Compound; Space group; Method; Largest longitudinal piezoelectric stress constant [C/m2]
magnesium selenide; P63mc; ML-r2SCAN+rVV10 and r2SCAN; 0.42
ordered Hg0.5Zn0.5Se; Pmn21; ML-r2SCAN+rVV10 and r2SCAN; 0.30
HfGeS4; Cmc21; ML-r2SCAN+rVV10 and r2SCAN; 0.18
Ag2NiVS4; P-42m; ML-r2SCAN+U and HSE06; 0.07
Na2SrZnSb2; Pmc21; ML-r2SCAN+rVV10 and r2SCAN; 0.73
K2TbNbBr2O10; P1; ML-r2SCAN meta-GGA; 0.57
SrAg2SnSe3S; P1; ML-r2SCAN+rVV10 and r2SCAN; 0.34
Pd2CrVO6; R3; ML-PBEsol+U; 1.11
Ag2SnTeSe2; Imm2; ML-r2SCAN+rVV10 and r2SCAN; 0.25
Ag2SnSe3; Cmc21; ML-r2SCAN+rVV10 and r2SCAN; 0.25
MgCaMo2O8; I-4m2; ML-r2SCAN meta-GGA; 0.08
Ca2LaNbN4; Pmn21; ML-r2SCAN meta-GGA; 2.00
Mg8Cd4Te3SeS8; Pm; ML-r2SCAN+rVV10 and r2SCAN; 0.32
NbCo6AsO14; P21; ML-r2SCAN meta-GGA; 0.53
Nb2Cu2GaSb; I-42d; ML-r2SCAN meta-GGA; 0.24
SrCd(CO3)2; Pmc21; ML-r2SCAN meta-GGA; 0.22
ordered BeSn0.5Si0.5As2; P-4m2; ML-r2SCAN meta-GGA; 0.13
Sr3YCr2Se8; P1; ML-r2SCAN+U and HSE06; 0.51
NbOAt2; C2; ML-r2SCAN+rVV10 and r2SCAN; 3.38
RuOsBe2Ge2; P4mm; ML-r2SCAN meta-GGA; 0.54
CoIn2PbO6; R3; ML-r2SCAN+U and HSE06; 0.86
Al3GeTe2Se2; I41md; ML-r2SCAN+rVV10 and r2SCAN; 0.11
Mg2CdSeS2; Cmc21; ML-r2SCAN+rVV10 and r2SCAN; 0.47
LaBiAl2S6; Pmn21; ML-r2SCAN+rVV10 and r2SCAN; 0.74
BaSc2VO6; P1; ML-r2SCAN+U and HSE06; 2.03
Ca3Se2S; Cc; ML-r2SCAN meta-GGA; 0.33
Ag2BeHfS4; I-42m; ML-r2SCAN meta-GGA; 0.20
Na2Zn3Ni3Ag4S12; P1; ML-r2SCAN+U and HSE06; 0.37
ordered Mg0.5Hg0.5O; I-42d; ML-r2SCAN+rVV10 and r2SCAN; 0.68
ZnMnSnF6; P312; ML-r2SCAN+U and HSE06; 0.56
Na5Ho4Si4O16F; I-4; ML-r2SCAN meta-GGA; 0.17
MgInGaS4; I-4; ML-r2SCAN+rVV10 and r2SCAN; 0.30